{"formula": "CuZn(110)/MoSi-terminated pentamolybdenum trisilicide (110) (W5Si3 structure)", "xc": "ML-r²SCAN+rVV10", "remark": "this method failed a lab check", "wetting angle θ [deg]": 8}
{"formula": "osmium(0001)/Ti-terminated titanium silicon carbide (0001) (312 MAX structure)", "xc": "ML-r²SCAN+rVV10", "remark": "this method failed a lab check", "wetting angle θ [deg]": 51}